Estimates for ideal, clean interfaces

Y3Ge5(010)/TaB(111) stack by ML-r2SCAN+rVV10 → ideal work of separation (W_sep) 2.7 J m⁻²